Estimates, from a fitted model

# ML-estimated thermal conductivity k [W m⁻¹ K⁻¹]; ML-estimated average atomic volume [Å³]
BiS0.65Se0.35I | 0.61 30.8
PrSbSe2O | 1.44 23.2
MnSe2Cl12 | 0.93 27.5
P-43m Cu3NbS3.33Se0.67 | 2.99 20.5
Te0.97O0.03 | 1.46 33.6
chalcopyrite BeGeAs2 | 36.2 19.56
TlAsO2 | 1.60 18.57
NiAsN | 13.2 12.44
Ni8GeS6 | 7.2 13.89
TmRbSeO | 2.21 22.6
Fd-3m Si0.97Sn0.03 | 45.1 20.6
KPr(RuO3)2 | 3.63 12.47
intermetallic Bi3Rh | 6.2 26.8
MnO2.9F0.1Sc | 4.42 10.91
ZnSiAs1.54P0.46 | 9.4 20.8
HfOsSb (hafnium osmium antimonide) | 10.0 19.44